Properties predicted by machine learning (not simulated directly).

crystal  symmetry  case  theory  remark  ionisation energy [eV]
Zn2ScSn2NbO10  Pbcm  (102) surface  ML-r²SCAN  -  6.62
orthorhombic Ta2VN5 (tantalum vanadium nitride)  Cmcm  (110) facet  ML-r²SCAN  -  5.74
orthorhombic Cs3PSe2S2  Pnma  (001) facet  ML-r²SCAN  -  4.17
sodium metaphosphate-I  -  (101) facet  ML-r²SCAN  -  6.57
orthorhombic Si2B11P  Cmc2_1  (110) facet  ML-r2SCAN+rVV10  -  5.36
monoclinic Bi3SbSe6  P2_1/m  (10-2) facet  ML-r2SCAN+rVV10  -  5.36
triclinic TlCa2Cl5 (thallium calcium chloride)  P-1  (001) facet  ML-r2SCAN+rVV10  -  7.10
rhombohedral NiSc2O4 (nickel scandium oxide)  R-3m  (11-23) facet  ML-r2SCAN+rVV10  -  5.23
trigonal BaRa3Os8O24 (barium radium osmium oxide)  P-3  (0001) facet  ML-r²SCAN  -  3.78
Tl2ThSe3  P21/m  (001) surface  ML-r2SCAN+rVV10  -  4.80
C10H9NO5S  P-1  (001) surface  ML-r²SCAN  -  5.94
Ba5Bi2O2  P4/mmm  (112) surface  ML-r2SCAN+rVV10  -  2.09
rhombohedral Rb-Na-Sc-Bi compound Rb2NaScBi2  R3  (02-21) facet  ML-r2SCAN+rVV10  -  2.82
Cd7CoSc16Br32  C2/m  (10-1) surface  ML-r²SCAN  -  4.07
triclinic NaGeTaO5  P-1  (1-10) facet  ML-r2SCAN+rVV10  -  6.62
orthorhombic cesium lead bromide (CsPbBr3)  Pnma  (210) facet  ML-r2SCAN+D4  -  6.17
tetragonal CaLaAlO4 (calcium lanthanum aluminum oxide)  I4mm  (101) facet  ML-r²SCAN  -  4.89
CaMgBr4  Cmc21  (010) surface  ML-r2SCAN+rVV10  -  7.53
Zn3Mn2O5  Cmc21  (010) surface  ML-r²SCAN  -  4.72
tetragonal Cu2GaBS4  I-42m  (103) facet  ML-r²SCAN  -  5.31
NaSmP4O12  P21/c  (111) surface  ML-r²SCAN  4f levels left out  7.47
rhombohedral lithium indium oxide (LiInO2)  R-3c  (01-12) facet  ML-r²SCAN  -  5.74
rhombohedral Cs2AlPu3O12 (cesium aluminum plutonium oxide)  R-3m  (10-11) facet  ML-r²SCAN  -  5.01
orthorhombic CsMgAsO4  Pna2_1  (100) facet  ML-r²SCAN  -  5.66
rhombohedral sodium chromium disulfide (NaCrS2)  R-3m  (10-14) facet  ML-r2SCAN+rVV10  -  4.89
Ca3MgSn2O8  C2/c  (111) surface  ML-r²SCAN  -  5.16
monoclinic NdHo3S6 (neodymium holmium sulfide)  P2_1/m  (001) facet  ML-r2SCAN+D4  4f levels left out  5.72
cubic RbAsCl6  F-43m  (100) facet  ML-r2SCAN+rVV10  -  7.14
monoclinic BeGeAsP  Cc  (010) facet  ML-r²SCAN  -  5.42
monoclinic CuMnGaSe3 (copper manganese gallium selenide)  Cm  (010) facet  ML-r²SCAN  -  5.38
BaBi2TeSe3  Cmcm  (001) surface  ML-r²SCAN  -  5.28
KCrS2  R-3m  (0001) surface  ML-r²SCAN  -  1.38